Surrogate-model predictions

Within ML-r2SCAN+rVV10, Fd-3m LuRh2(110) on Fd-3m Bi2Ru2O7(110) is found to have a work of separation per unit area of 3.63 J m-2.

P63/mmc Zr (10-10) covered by Pm-3m HfRu (110) was studied in ML-r2SCAN+rVV10, where its work of separation per unit area equals 3.81 J m-2.

I-42m Cu2CdSnTe4 (001) covered by Pnnm CuSe2 (101) was studied in ML-r2SCAN+rVV10 (remark: this method failed a lab check: work of separation), where its work of separation per unit area equals 0.55 J m-2.

R-3m TlBiTe2 (01-12) covered by P63/mmc Hf (0001) was studied in ML-r2SCAN+rVV10 (remark: this method failed a lab check: work of separation), where its work of separation per unit area equals 2.18 J m-2.

R-3m NaTmS2 (0001) covered by I4/mmm MoSi2 (110) was studied in ML-r2SCAN+rVV10 (remark: this method failed a lab check: work of separation), where its work of separation per unit area equals 0.38 J m-2.

R-3 CaSnO3(01-12) on Cmcm Sr2Ta2O7(010) was studied in ML-r2SCAN+rVV10, where its work of separation per unit area equals 1.1 J m-2.

Within ML-r2SCAN+rVV10, Ir(001) on Ta2O5(111) (B-type pentoxide structure) (remark: this method failed a lab check: a work of adhesion's change between two substrates) is found to have an interface separation energy of 1.39 J m-2.

Pnma Nb2C(201) on Pna21 ZnSiN2(100) was studied in ML-r2SCAN+rVV10 (remark: this method failed a lab check: work of separation), where its work of separation per unit area equals 2.92 J m-2.

Within ML-r2SCAN+rVV10, P63/mmc Ti2AlC (0001) covered by Pm-3m YMg (110) is found to have a work of separation per unit area of 2.87 J m-2.

Within ML-r2SCAN+rVV10, R-3m GeSb2Te4 (0001) covered by Fd-3m Bi2Ru2O7 (111) (remark: this method failed a lab check: work of separation) is found to have a work of separation per unit area of 0.63 J m-2.

Within ML-r2SCAN+rVV10, Pm-3m ZrRu(111) on Fm-3m MgO(100) (remark: this method failed a lab check: work of separation) is found to have a work of separation per unit area of 1.08 J m-2.

P4/mmm FePt (001) covered by Cmcm Pd3Te2 (110) was studied in ML-r2SCAN+rVV10, where its work of separation per unit area equals 3.12 J m-2.

I41/amd LuVO4 (100) covered by Fm-3m KCl (110) was studied in ML-r2SCAN+rVV10, where its work of separation per unit area equals 0.65 J m-2.

Within ML-r2SCAN+rVV10, Fm-3m Ca (110) covered by Im-3m Li (110) is found to have a work of separation per unit area of 1.01 J m-2.

Rh (111) on a BeAl2O4 (101) (olivine structure) substrate was studied in ML-r2SCAN+rVV10 (remark: this method failed a lab check: a work of adhesion's change between two substrates), where its interface separation energy equals 1.44 J m-2.

P63/mcm Ti5Si3 (10-10) covered by R-3m LiPb (10-11) was studied in ML-r2SCAN+rVV10, where its work of separation per unit area equals 2.31 J m-2.

I-4 Ti3Ge (101) covered by P63/mmc Er (10-10) was studied in ML-r2SCAN+rVV10, where its work of separation per unit area equals 2.88 J m-2.

P6/mmm YCo5 (10-10) covered by Fm-3m Pt (110) was studied in ML-r2SCAN+rVV10, where its work of separation per unit area equals 4.53 J m-2.

Within ML-r2SCAN+rVV10, Cr (110) on a HfSi (111) (FeB structure) substrate (remark: this method has passed no lab check, and failed one on pairs that react) is found to have an interface separation energy of 3.6 J m-2.

Within ML-r2SCAN+rVV10, P6422 TaSi2 (10-10) covered by Pm-3n V3Sb (100) is found to have a work of separation per unit area of 4.11 J m-2.

Pm-3m HfRu (111) covered by I41/amd Sn (110) was studied in ML-r2SCAN+rVV10, where its work of separation per unit area equals 3.89 J m-2.

I41/amd BaCu2O2 (100) covered by Pm-3m ThRh3 (111) was studied in ML-r2SCAN+rVV10 (remark: this method failed a lab check: work of separation), where its work of separation per unit area equals 2.02 J m-2.

Within ML-r2SCAN+rVV10, R-3m MoB2 (01-12) covered by I4/mmm Gd2BiO2 (101) is found to have a work of separation per unit area of 2.33 J m-2.

P4/nmm PbClF(001) on I4/mmm Bi2O2Se(101) was studied in ML-r2SCAN+rVV10, where its work of separation per unit area equals 0.28 J m-2.

I4/mcm Fe2B (001) covered by I4/mmm HfH2 (112) was studied in ML-r2SCAN+rVV10, where its work of separation per unit area equals 2.98 J m-2.

Fm-3m LaSb(100) on I-42d MgGeP2(110) was studied in ML-r2SCAN+rVV10 (remark: this method failed a lab check: work of separation), where its work of separation per unit area equals 0.87 J m-2.

Within ML-r2SCAN+rVV10, I4/mcm Cr5B3 (101) covered by I4/mcm Mo2B (001) is found to have a work of separation per unit area of 6.16 J m-2.

Within ML-r2SCAN+rVV10, R-3m Y2C (0001) covered by Im-3m Li (111) is found to have a work of separation per unit area of 1.19 J m-2.

Within ML-r2SCAN+rVV10, V(110) on V2C(110) (ζ-Fe2N structure) (remark: this method has passed no lab check, and failed one on pairs that react) is found to have an interface separation energy of 4.95 J m-2.

I4/mcm W5Si3(100) on Fm-3m TbN(100) was studied in ML-r2SCAN+rVV10 (remark: this method failed a lab check: work of separation), where its work of separation per unit area equals 2.47 J m-2.

Within ML-r2SCAN+rVV10, Pb(111) on SrHfO3(001) (orthorhombic perovskite structure) (remark: this method failed a lab check: a work of adhesion's change between two substrates) is found to have an interface separation energy of 0.62 J m-2.

Within ML-r2SCAN+rVV10, P4/nmm Ta2Se (001) covered by I4/mcm W5Si3 (100) is found to have a work of separation per unit area of 1.3 J m-2.